Machine-learning estimates for known or invented materials

Within ML-r²SCAN, tetragonal MgAl2Sn (P4/mmm) is found to have an interband ε2 (3 eV) of 9.4.

RbAg2PSe4 (R3) was studied in ML-r²SCAN+rVV10 shifted to the HSE06 gap, where its birefringence at long wavelengths equals 0.092.